Rough figures, taken from calculations and perturbed at random

monoclinic HfO2, complex of one N atom in place of a host O atom and Sn at a site normally held by Hf at nearest-neighbour separation; approximate HSE06; binding energy, neutral complex from neutral partners -0.05 eV
α-Al2O3, Ca on Al's site next to Ge on Al's site; approximate HSE06; ε(0/-2) referenced to the valence band edge 5.73 eV
HfZrO4, Au on interstitial sites carrying total charge -1, ordered ferroelectric; approximate r2SCAN (remark: In r2SCAN a form with the displaced host atom further from the guest, or the host further rearranged, lies up to 0.1 eV below the lowest compact form); migration barrier (along [1 0 0]) 1.21 eV